Formula & Method & Remark & n-SBH [eV] \\
\hline
PtSn/AlN(10-10) interface & ML-r²SCAN with HSE06 band edges & this method failed a lab check & 3.15 \\
ZrVSi on CdTe(110) & ML-r²SCAN with HSE06 band edges & this method failed a lab check & -0.01 \\
ErGa3 on Si(110), with segregated Zn & ML-r²SCAN with HSE06 band edges & this method failed a lab check; 4f levels left out & 0.51 \\
Ca2N/CdZnTe2(110) interface & ML-r²SCAN with HSE06 band edges & this method failed a lab check & 0.20 \\
TiSb/Ge(100) interface & ML-r²SCAN with HSE06 band edges & this method failed a lab check & 0.47 \\
Ti3AlC2/α-Ga2O3(11-20) interface & ML-r²SCAN with HSE06 band edges & this method failed a lab check & 0.18 \\
VCoSi on diamond(001) & ML-r²SCAN with HSE06 band edges & this method failed a lab check & 4.00 \\
VIr3/InGaAs2(001) interface & ML-r²SCAN with HSE06 band edges & this method failed a lab check & 0.01 \\
ZrB12/ZnO(000-1) interface & ML-r²SCAN with HSE06 band edges & this method failed a lab check & -0.24 \\
Rh2P/Ge(100) interface & ML-r²SCAN with HSE06 band edges & this method failed a lab check & 0.54 \\
TiCu on 6H-SiC(000-1) & ML-r²SCAN with HSE06 band edges & this method failed a lab check & 0.80 \\
MoB/GaAs(110) interface & ML-r²SCAN with HSE06 band edges & this method failed a lab check & 0.46 \\
TaRu/GaN(000-1) interface & ML-r²SCAN with HSE06 band edges & this method failed a lab check & 0.66 \\
ScCu/InGaP2(110) interface & ML-r²SCAN with HSE06 band edges & this method failed a lab check & 0.66 \\
Ti2Cu3/AlGaAs2(001) interface & ML-r²SCAN with HSE06 band edges & this method failed a lab check & 0.78 \\
ZrB2/c-BN(110) interface & ML-r²SCAN with HSE06 band edges & this method failed a lab check & 3.10 \\
ErAu/Si(100) interface & ML-r²SCAN with HSE06 band edges & this method failed a lab check; 4f levels left out & 0.14 \\
YCu2/N-terminated diamond(100) interface & ML-r²SCAN with HSE06 band edges & this method failed a lab check & 3.51 \\
Y3Au2/GaAs(110) interface & ML-r²SCAN with HSE06 band edges & this method failed a lab check & 0.49 \\
Rh2P/InGaP2(001) interface & ML-r²SCAN with HSE06 band edges & this method failed a lab check & 0.82 \\
PdCu/Si(100) interface & ML-r²SCAN with HSE06 band edges & this method failed a lab check & 0.57 \\
YZn3/Cd2SeTe(001) interface & ML-r²SCAN with HSE06 band edges & this method failed a lab check & -0.22 \\
PdIn/F-terminated diamond(110) interface & ML-r²SCAN with HSE06 band edges & this method failed a lab check & 0.69 \\
Sc3FeC4 on AlGaN2(10-10) & ML-r²SCAN with HSE06 band edges & this method failed a lab check & 1.94 \\
IrGa/AlP(001) interface & ML-r²SCAN with HSE06 band edges & this method failed a lab check & 0.75 \\
YCo5/Si(100) interface, with segregated Mo & ML-r²SCAN with HSE06 band edges & this method failed a lab check & 0.44 \\
YAg/ZnO(0001) interface & ML-r²SCAN with HSE06 band edges & this method failed a lab check & -0.33 \\
PtSn4/GaN(000-1) interface & ML-r²SCAN with HSE06 band edges & this method failed a lab check & 1.28 \\
ScSe/β-Ga2O3(100) interface & ML-r²SCAN with HSE06 band edges & this method failed a lab check & 0.09 \\
Ca2In/SiGe(110) interface & ML-r²SCAN with HSE06 band edges & this method failed a lab check & 0.67 \\
HfSi/H-terminated diamond(110) interface & ML-r²SCAN with HSE06 band edges & this method failed a lab check & 4.82 \\
Ni2B/4H-SiC(000-1) interface & ML-r²SCAN with HSE06 band edges & this method failed a lab check & 1.23 \\